Formula & Functional & Remark & Energy of formation [eV atom⁻¹] \\
\hline
melt-quenched amorphous 66.7SiO$_2$–33.3Al$_2$O$_3$ (mol%) & ML-r2SCAN & a learned potential made the glass & -2.99 \\
amorphous Ge24Si7Te47Se22 & ML-r2SCAN+D3 & a learned potential made the glass & -0.04 \\
amorphous La59Sb41 oxynitride with 40% N & ML-r2SCAN & a learned potential made the glass & -2.02 \\
amorphous Se81Al19 oxynitride with 7% N & ML-r2SCAN & a learned potential made the glass & -1.71 \\
melt-quenched amorphous As$_{39}$Si$_{14}$Ge$_4$S$_{43}$ & ML-r2SCAN+D3 & a learned potential made the glass & -0.24 \\
amorphous Si57Ti30Mg13 oxide & ML-r2SCAN & a learned potential made the glass & -2.96 \\
amorphous Al43Si30Mg27 oxide & ML-r2SCAN & a learned potential made the glass & -3.01 \\
melt-quenched amorphous Ga$_{55}$As$_{14}$Se$_{31}$ & ML-r2SCAN+D3 & a learned potential made the glass & -0.44 \\
melt-quenched amorphous 33.9Ta$_2$O$_5$–31.4Al$_2$O$_3$–34.7SiO$_2$ (mol%) & ML-r2SCAN & a learned potential made the glass & -2.99 \\
melt-quenched amorphous Ge$_{16}$Ga$_5$Te$_{79}$ & ML-r2SCAN+D3 & a learned potential made the glass & 0.04 \\
melt-quenched amorphous As$_{35}$Si$_{12}$Te$_{43}$S$_{10}$ & ML-r2SCAN+D3 & a learned potential made the glass & 0.01 \\
melt-quenched amorphous Si$_{0.58}$La$_{0.25}$Al$_{0.17}$O$_{1.236}$N$_{0.369}$ & ML-r2SCAN & a learned potential made the glass & -2.70 \\